According to ML-HSE06 with spin–orbit coupling, the Si0.09375Ge0.90625/In0.0625Ga0.9375As heterojunction, pseudomorphic on GaAs(001) has a predicted Eg(Si0.09375Ge0.90625) of 0.79 eV.
According to ML-HSE06 with spin–orbit coupling, the In0.8125Ga0.1875As/In0.75Al0.25As0.75Sb0.25 heterojunction, pseudomorphic on In0.3125Ga0.6875Sb(001) has a predicted Eg(In0.8125Ga0.1875As) of 0.148 eV.
According to ML-HSE06 with spin–orbit coupling, the In0.5Al0.375Ga0.125As/Al0.0625Ga0.9375As heterojunction, pseudomorphic on AlP0.6875Sb0.3125(110) has a predicted Eg(In0.5Al0.375Ga0.125As) of 1.22 eV.
At the ML-HSE06 with spin–orbit coupling level, Si0.71875Ge0.28125/Si0.0625Ge0.9375 on In0.25Ga0.75As(110) shows a predicted Eg(Si0.71875Ge0.28125) of 0.62 eV.